These calculated values have been blurred a little, so none is exact.

Within approximate HSE06, the energy to transfer the dopant from the Al0.25Ga0.75As interior to the interface for Fe_Al or Fe_Ga at the Al0.25Ga0.75As/GaAs(001) interface (at a coverage of 1.56 × 10¹⁴ atoms cm⁻²) comes to 0.00 eV.
Approximate HSE06 puts the energy barrier for migration along [0 0 1] for diffusion of Zr-site Hf via Zr vacancies in monoclinic zirconia (4- charge state) at 3.40 eV.
For the trap level Et − Ev (0/+) of the Cl-Zn pair (Cl(O)–Zn(Al)) in corundum (alumina), approximate HSE06 yields about 0.6 eV.
Estimated energy to transfer the dopant from the In0.5Ga0.5As interior to the interface for Te_As at the In0.5Al0.5As/In0.5Ga0.5As(001) interface (at a coverage of 1.44 × 10¹⁴ atoms cm⁻²) (approximate HSE06): 0.0 eV.
